Approximate values: calculated results with some random noise added.

The table lists the approximate r²SCAN E_m in the (0 1 0) plane (upper bound) for C interstitial migration in ordered ferroelectric HfZrO4 (Pc, net charge +4) as 1.58 eV.
Estimated conduction-band edge of Al0.1875Ga0.8125N above that of In0.1875Al0.125Ga0.6875N for the In0.1875Al0.125Ga0.6875N/AlxGa1−xN (x = 0.1875) heterojunction, (0001) orientation, at the in-plane lattice constant of ZnO (approximate HSE06+SOC): about 0.60 eV.
System: Cu_i at the Si0.75Ge0.25/Si(001) heterointerface (0.84 x 10^14 cm^-2) (remark: the alloy is an ordered stand-in); functional: approximate r²SCAN; E(solute at interface) − E(solute in bulk Si0.75Ge0.25): about -0.05 eV.
With approximate r²SCAN, the (0/-1) CTL above the VBM for Sc on Hf's site next to Si on Hf's site in HfO2 (Pca21) is about 0.5 eV.
Note on N in place of Ge or Si at the interface of Ge on Si(001) (1.69×10¹⁴ per cm²) (remark: another sort of site lies lower): segregation energy from bulk Si with approximate r²SCAN is -0.02 eV.
Approximate r²SCAN predicts the GB segregation energy E_seg per defect for a (11-23) grain boundary in Ru with S at interstitial sites 1 and 2 to be -2.50 eV.
What does approximate HSE give for the highest solute-jump saddle-point energy E_sp of vacancy-mediated P diffusion on the As sublattice in zincblende BAs (F-43m, singly negative, unpaired electrons: 2) (remark: In r2SCAN the search met a form with two or more host atoms on other elements' sites, 4.1 eV under the path's top)? about 5.91 eV.
Based on approximate r2SCAN (Ansatz, on a learned potential's structure, coarse mesh), the GB segregation energy E_seg per defect for the W Σ17(530) GB (configuration 2) with B and C interstitials in positions 1 and 2 respectively is estimated at about -4.0 eV.
Our approximate HSE estimate of the metastable (0/-1) CTL below the CBM for a complex of Mg incorporated on the Al sublattice and the H interstitial in wurtzite AlN (P63mc) is about 0.6 eV.
According to approximate r2SCAN+rVV10 with HSE06 band edges, the valence-band edge of PdS2 above that of MoSSe for a bilayer with MoSSe on top of PdS2 (remark: this method failed a lab check: barrier for holes) equals -0.2 eV.
The pair binding energy (F_O^-1 + F_O^+1 → (F_O–F_O)^0, positive if bound) obtained with approximate r²SCAN for F on O's site next to F on O's site in α-quartz SiO2 (P3221) is 2.66 eV.
Result for tetragonal Rb2HgO2(001)/tetragonal HfO2(001), approximate r2SCAN+rVV10 with HSE06 band edges level, conduction-band edge of Rb2HgO2 above that of HfO2: about 2.03 eV.
Q: What is the approximate r²SCAN pair binding energy (N_O^+2 + H_i^+1 → (N_O–H_i)^+3, positive if bound) for a complex of N incorporated on the O sublattice and the H interstitial in β-Ga2O3? A: about -0.9 eV.
Within the approximate r²SCAN approximation, the (0/-1) CTL above the VBM for a complex of Mg incorporated on the Al sublattice and Mg incorporated on the Al sublattice in θ-Al2O3 takes the value -0.24 eV.
